## In2BC2F (Pnma, orthorhombic), (110) face
ML-r2SCAN meta-GGA results
ionization energy: 4.9 eV

## amorphous HfO2 covered by largely disordered CdOs
ML-r2SCAN meta-GGA results
remark: a learned potential made the glass
unrelaxed work of separation: 1.4 J/m²

## Ag(001) coating on YAlO3(001) (orthorhombic perovskite type)
ML-r2SCAN+rVV10 results
remark: this method failed a lab check
work of separation: 0.9 J/m²

## Al2SiS (I-42d, tetragonal)
ML-r2SCAN meta-GGA results
mean electron effective mass: 0.4 m_e